Properties predicted by machine learning for possibly hypothetical materials (not calculations).

ML-HSE gives Ho_Mn in Ba2MnP2 (space group #72) (remark: further charges may be stable; 4f levels left out) a (+1/0) level relative to the valence band maximum of 1.3 eV. ML-r²SCAN predicts that K10TaVCr16S33 (space group #166) has an E_f of -1.2 eV atom⁻¹. ML-DD-r2SCANH with spin-orbit coupling gives Sr35Ca5Sb16O16 (space group #164) an estimated bandgap energy of 1.6 eV. ML-r2SCAN+D4 gives HfZn (space group #129) a modulus of rigidity (G) of 52 GPa. ML-r²SCAN predicts that a (010) slab of Pt3S (space group #63) has an E_surf of 0.9 J m-2. ML-r2SCAN+rVV10 gives Bi2TeSe2 (space group #164) an E_f of -0.4 eV atom⁻¹. ML-HSE06 + SOC gives a MgS0.1875Se0.8125/InAs heterostructure on GaAs(001) (remark: this method failed a lab check) a hole barrier from MgS0.1875Se0.8125 into InAs of -2.1 eV. ML-r²SCAN gives La2MgIn6 (space group #164) an unscreened plasma frequency of 3.6 eV.